compound	space group	functional	ratio of bulk modulus to shear modulus
MnRu12	P321	ML-r2SCAN	1.63
AgRhZnGa	F-43m, No. 216	ML-r2SCAN	5.75
TiNb2B6	P6/mmm	ML-r2SCAN	1.216
SrAg4Al8Ge	P4mm, No. 99	ML-r2SCAN	2.26
C12H26I2N2O4Pd	P-1	ML-r2SCAN+rVV10	2.10
KBiS2	R-3m, No. 166	ML-r2SCAN+rVV10	1.70
ZnSbAsS6	P-1	ML-r2SCAN	1.66
Sr3ZrV3AgO13	C2/c, No. 15	ML-r2SCAN	2.65
PtNiAu	C2/m, No. 12	ML-r2SCAN	3.81
ordered CuTe0.5S0.5	F-43m, No. 216	ML-r2SCAN+rVV10	5.59
Ag3IrF7	Cm, No. 8	ML-r2SCAN	4.81
Cs2Li2As	R-3m	ML-r2SCAN	2.23